Machine-learning estimates, not calculations

Calculations on the 1NN complex of a vacancy on the W sublattice with one Ti atom in place of a host W atom in 2H-WS2 with estimated HSE06 (remark: shallow levels aren't counted) yield a (-1/-2) level measured from the valence band maximum of 0.67 eV.
With estimated HSE06, we obtain for the nearest-neighbour configuration of Se substituting for Ge and Te substituting for Ge in Ge-I (remark: shallow levels aren't counted) a thermodynamic +2/+1 level above the valence band of 0.52 eV.
With estimated HSE06, we obtain for the Al_Hf-N_i complex in monoclinic HfO2 (remark: shallow levels aren't counted) a thermodynamic charge transition level (+1/0) from the valence band of 2.59 eV.
With ML-HSE06, we obtain for Be in place of one Al atom next to a La atom occupying an Al site in wurtzite AlN an energy released by the reaction Be_Al(0) + La_Al(+1) → Be_Al–La_Al(+1) of 0.89 eV.
With estimated HSE06, we obtain for Mg in place of one C atom next to Pt on the C site in 4H-SiC a charge-conserving binding energy for Mg_C(+1) + Pt_C(+2) → Mg_C–Pt_C(+3) of 1.23 eV.
With ML-HSE06, we obtain for a single Si atom replacing Sn with Si occupying one Sn site as its nearest neighbour in rutile SnO2 (remark: shallow levels aren't counted) a (+1/0) level measured from the valence band maximum of 0.91 eV.
Calculations on substitutional Mn on the Zr sublattice paired with Si on the O site in Hf0.5Zr0.5O2 in hafnia's polar orthorhombic form, with Hf and Zr in alternate (001) planes with ML-estimated HSE06 (remark: shallow levels aren't counted) yield a thermodynamic charge transition level (+3/+2) from the valence band of 2.44 eV.
With estimated HSE06, we obtain for the first-neighbour pair formed by S substituting for O and the O_i defect in α-Al2O3 an equilibrium binding energy at the valence band's top of 1.56 eV.
With ML-predicted HSE06, we obtain for a complex of B replacing a Zr atom and a W atom occupying a Zr site in monoclinic ZrO2 an energy released by the reaction B_Zr(-1) + W_Zr(+1) → B_Zr–W_Zr(0) of 0.61 eV.
With ML-r2SCAN, we obtain for interstitial Br diffusion in MgO in Fm-3m (rock-salt, charge +3) a migration energy of 2.3 eV.
With ML-predicted HSE06, we obtain for Cl on N's site next to K on B's site in cubic BN (remark: shallow levels aren't counted) a +2/+1 thermodynamic level (from VBM) of 0.84 eV.
With ML-predicted HSE06, we obtain for the 1NN complex of the Al_Sr substitutional defect with the Si_Ti substitutional defect in antiferrodistortive SrTiO3 a Fermi-level-dependent binding energy at mid-gap of 0.01 eV.
With ML-predicted HSE06, we obtain for a nearest-neighbor pair of a Cu_i interstitial and strontium at a silicon site in HfSiO4 in I41/amd a stabilization energy of the pair in Sr_Si(+1) + Cu_i(+2) → Sr_Si–Cu_i(+3) of 0.31 eV.
With ML-estimated HSE06, we obtain for vacancy-assisted Zr on Zn sites (with V_Zn), q = 0 in ZnO in P63mc (wurtzite) a migration barrier of 1.49 eV.
With surrogate HSE06, we obtain for a Fe_i interstitial beside O in place of one Si atom in silicon (remark: shallow levels aren't counted) a transition level above valence band (+1/0) of 0.41 eV.
With surrogate HSE06, we obtain for phosphorus on the beryllium site paired with a H_i interstitial in wurtzite BeO in P63mc (remark: shallow levels aren't counted) a +4/+2 charge-state transition energy above the VBM of 2.01 eV.
Calculations on a nearest-neighbor pair of a Li atom at an interstitial site and an extra, interstitial Cu atom in α-quartz SiO2 with ML-HSE06 yield a binding energy of the complex formed via Cu_i(-1) + Li_i(-1) → Cu_i–Li_i(-2) of -0.05 eV.
Calculations on the nearest-neighbour configuration of an interstitial Li atom and N at an interstitial site in quartz-type GeO2 with surrogate HSE06 yield a complex binding energy for total charge -1 of 2.63 eV.
Calculations on the V_As-Li_i complex in zinc-blende BAs with estimated HSE06 yield a complex binding energy, v_As(-1) + Li_i(+1) → v_As–Li_i(0) of 1.72 eV.
With ML-estimated HSE06, we obtain for a Fe atom at an interstitial site paired with a Sc interstitial in bixbyite Sc2O3 (remark: shallow levels aren't counted) a E(+3/+2) − E_VBM of 3.91 eV.
Calculations on B on Mo's site next to Cl on S's site in bulk 2H-MoS2 with ML-predicted HSE06 yield a complex binding energy, B_Mo(-2) + Cl_S(+1) → B_Mo–Cl_S(-1) of 1.65 eV.